Approximate values: calculated results with some random noise added.

Approximate HSE06 + SOC puts the valence band offset (MgSe relative to Cd0.875Mg0.125S) for MgSe/Cd0.875Mg0.125S on CdS(001) at -0.11 eV.
The short answer is that the approximate HSE06 + SOC valence band offset (Si relative to Si0.875Ge0.125) for the Si/Si0.875Ge0.125 heterojunction, coherently strained to (001)-oriented Si0.875Ge0.125 is -0.15 eV.
Note that the approximate dielectric-dependent hybrid + SOC valence band offset (β-In0.25Ga1.75O3 relative to β-Al0.5In0.5GaO3) for the β-In0.25Ga1.75O3/β-Al0.5In0.5GaO3 heterojunction, coherently strained to (010)-oriented β-Ga2O3 (remark: this method failed a lab check: barrier for holes) is about -0.34 eV.
Evaluating the valence band offset (β-Al0.75Ga1.25O3 relative to β-Al1.25Ga0.75O3) for β-Al0.75Ga1.25O3/β-Al1.25Ga0.75O3 on β-Al0.75Ga1.25O3(010) (remark: this method failed a lab check: barrier for holes) with approximate dielectric-dependent hybrid + SOC gives -0.14 eV.
Based on approximate HSE06 + SOC, the valence band offset (GaAs relative to AlAs0.5625P0.4375) for the GaAs/AlAs0.5625P0.4375 heterojunction, coherently strained to (001)-oriented GaAs is estimated at 0.49 eV.
Result for the InAs0.8125Sb0.1875/GaAs0.3125Sb0.6875 heterojunction, coherently strained to (001)-oriented GaSb, approximate HSE06 + SOC level, valence band offset (InAs0.8125Sb0.1875 relative to GaAs0.3125Sb0.6875): -0.1 eV.
For a system consisting of the Si0.625Ge0.375/Ge heterojunction, coherently strained to (001)-oriented Si0.5Ge0.5, the approximate HSE06 + SOC valence band offset (Si0.625Ge0.375 relative to Ge) is about -0.6 eV.
In the case of the Al0.6875Ga0.3125P/In0.0625Al0.875Ga0.0625As heterojunction, coherently strained to (001)-oriented GaAs, the valence band offset (Al0.6875Ga0.3125P relative to In0.0625Al0.875Ga0.0625As) from approximate HSE06 + SOC is about -0.26 eV.
Turning to the In0.125Al0.875P/GaAs heterojunction, coherently strained to (001)-oriented GaAs, the approximate HSE06 + SOC valence band offset (In0.125Al0.875P relative to GaAs) amounts to -0.79 eV.
The approximate HSE06 + SOC prediction for the valence band offset (Hg0.6875Cd0.3125Se relative to Zn0.8125Cd0.1875Te) of the Hg0.6875Cd0.3125Se/Zn0.8125Cd0.1875Te heterojunction, coherently strained to (001)-oriented Hg0.6875Cd0.3125Se is about -0.40 eV.
At the approximate HSE06 + SOC level, the valence band offset (Al0.8125Ga0.1875As0.875P0.125 relative to In0.3125Al0.6875As0.3125P0.6875) for Al0.8125Ga0.1875As0.875P0.125/In0.3125Al0.6875As0.3125P0.6875 on GaAs(001) is 0.1 eV.
Entry for the InP/In0.8125Ga0.1875As0.5625P0.4375 heterojunction, coherently strained to (001)-oriented InP: approximate HSE06 + SOC valence band offset (InP relative to In0.8125Ga0.1875As0.5625P0.4375) = about -0.33 eV.
